- Ba₂CrO₅ (C2/m), substitutional P on the Cr site (PCr): an ML model of the study of a defect (r²SCAN, against HSE06's band edges, with one trapped carrier's self-interaction removed) (remark: further charges may be stable) defect formation energy E_f (EF at midgap, most favorable chemical potentials) 0.8 eV
- HgBeTe2 (I-42d), Ca on Hg's site, in the growth that favours it most: ML-r²SCAN+rVV10 with HSE06 band edges (remark: further charges may be stable) E_form (EF at midgap) 1.1 eV
- ordered Hg₀.₇₅Cd₀.₂₅Te (P-43m), Cu at an interstitial site (Cuᵢ): an ML model of the study of a defect (r²SCAN+rVV10, against HSE06's band edges) (remark: further charges may be stable) defect formation energy E_f (EF at midgap, most favorable chemical potentials) 0.4 eV
- disodium carbonate (Na₂CO₃) (P2₁/c), native Na interstitial (Naᵢ), Δμ at the growth limit of lowest defect ΔHf: ML-r²SCAN with HSE06 band edges (remark: further charges may be stable) E_form (EF at midgap) 0.9 eV
- BaSiF6 (R-3m), P on Si's site, in the growth that favours it most: ML-r²SCAN with HSE06 band edges (remark: further charges may be stable) E_form (EF at midgap) 0.4 eV
- Zn₃TeS₂ (Cc), substitutional N on the S site (NS), Δμ at the growth limit of lowest defect ΔHf: ML-r²SCAN with HSE06 band edges (remark: further charges may be stable) E_form (EF at midgap) 1.3 eV
- Be₂SiO₂NF (P2₁/m), native F interstitial (Fᵢ), Δμ at the growth limit of lowest defect ΔHf: ML-r²SCAN with HSE06 band edges (remark: further charges may be stable) E_form (EF at midgap) 2.6 eV
- akermanite dicalcium magnesium disilicate, substitutional Pd on the Si site (PdSi), Δμ at the growth limit of lowest defect ΔHf: ML-r²SCAN with HSE06 band edges (remark: further charges may be stable) E_form (EF at midgap) 3.0 eV